Crystal & Space group & Case & Theory & Work function Φ [eV] \\
\hline
Zr$_{4}$CuTe$_{8}$(311) & F$\bar{4}$3m & - & ML-DFT (r2SCAN) & 4.67 \\
Au$_{3}$Ni(211) & Pm$\bar{3}$m & - & ML-DFT (r2SCAN) & 5.02 \\
Cr$_{4}$C$_{3}$N(110) & Fmm2 & - & ML-r2SCAN+rVV10 & 4.52 \\
GaZnMn$_{6}$(321) & Pm$\bar{3}$ & - & ML-DFT (r2SCAN) & 4.03 \\
IrAl & Pm-3m & (310) surface & ML-r2SCAN+rVV10 & 4.68 \\
AlCo$_{2}$Y$_{2}$(100) & P4/mbm & - & ML-DFT (r2SCAN) & 3.24 \\
OsRe$_{2}$C(20$\bar{2}$3) & P6$_{3}$/mmc & - & ML-DFT (r2SCAN) & 4.97 \\
Bi$_{2}$InCdBa(10$\bar{1}$4) & R$\bar{3}$m & - & ML-r2SCAN+rVV10 & 3.70 \\
HfPdAg & Pnma & (021) surface & ML-DFT (r2SCAN) & 4.23 \\
LaCuBi2 & P4/nmm & (112) surface & ML-r2SCAN+rVV10 & 3.93 \\
Sc$_{3}$Y(01$\bar{1}$8) & R$\bar{3}$m & - & ML-DFT (r2SCAN) & 3.23 \\
IrNiTa(001) & Imm2 & - & ML-DFT (r2SCAN) & 4.89 \\
BiPdU(101) & Pnma & - & ML-DFT (r2SCAN) & 3.66 \\
V$_{3}$Pt$_{2}$Si$_{4}$(20$\bar{1}$) & P2$_{1}$/c & - & ML-DFT (r2SCAN) & 4.65 \\
CrCu$_{3}$Te$_{2}$(20$\bar{5}$) & C2/m & - & ML-r2SCAN+rVV10 & 4.60 \\
Co$_{7}$Al$_{2}$MnLa$_{7}$Si$_{7}$(10$\bar{1}$2) & P6$_{3}$/mmc & - & ML-DFT (r2SCAN) & 3.07 \\